The numbers that follow are not calculations or measurements: all are machine-learned estimates of what the specified method would give. Some random noise has been added.

Applied to the Cu(111)/Ru-terminated RuSi(111) (caesium chloride type) junction incorporating 1/2 ML of N (remark: this method has passed no lab check, and failed one on pairs that react), ML-predicted r2SCAN+rVV10 gives the relaxed interfacial work of separation as 2.0 J/m^2.
The short answer is that the ML-predicted r2SCAN+rVV10 impurity-modified work of separation for the Pd(001)/ZrO$_{2}$(101) (tetragonal zirconia structure) interface with 8.8e14 Cl atoms per square centimetre (remark: this method failed a lab check: a work of adhesion's change between two substrates) is about 0.67 J/m^2.
Going by ML-predicted r2SCAN+rVV10, the relaxed work of adhesion for RuAl(110) deposited over 6.5 O atoms per square nanometre on NbB(111) (CrB type) (remark: this method has passed no lab check, and failed one on pairs that react) should be 2.68 J/m^2.
Entry for the Ir(111)/OsB$_{2}$(210) (ruthenium diboride type) interface with O impurities at 1.3e15 cm⁻² (remark: not checked against measurements): ML-predicted r2SCAN relaxed separation work = 0.21 J/m^2.
If you need the relaxed film-substrate work of separation for Cu(111) bonded to SrO-terminated SrTiO$_{3}$(001) (cubic perovskite type) with C impurities at 1.1e15 cm⁻² in between (remark: this method failed a lab check: a work of adhesion's change between two substrates), ML-predicted r2SCAN+rVV10 gives 1.07 J/m^2.
What does ML-predicted r2SCAN give for the relaxed separation energy per unit area of Cu(001) on ScB$_{2}$(10$\bar{1}$1) (aluminium diboride type) with 6.0 atoms/nm² of Si where the two meet (remark: not checked against measurements)? 2.6 J/m^2.
In the case of an interface holding 0.90 ML of Mg between Ta(110) and Ta$_{2}$O$_{5}$(100) (B-type pentoxide type) (remark: not checked against measurements), the relaxed interfacial work of separation from ML-predicted r2SCAN is about 2.0 J/m^2.
Applied to the Bi(0001)-on-NbO(110) (niobium monoxide type) interface carrying Cl at an areal density of 10.0 nm^-2 (remark: not checked against measurements), ML-predicted r2SCAN gives the relaxed work of adhesion as 0.14 J/m^2.
What does ML-predicted r2SCAN+rVV10 give for the impurity-modified work of separation of Ti-terminated Ti$_{5}$Si$_{3}$(0001) (Mn5Si3 type) covered first with C at a dose of 6.3e14 cm^-2 and then with In(101) (remark: this method has passed no lab check, and failed one on pairs that react)? about 1.9 J/m^2.
Going by ML-predicted r2SCAN, the relaxed work of separation (impurity left on the energetically preferred surface) for the Ag(111)/NiGe(111) (MnP type) stack with 8.6e14 atoms/cm² of F between the layers (remark: not checked against measurements) should be 0.6 J/m^2.
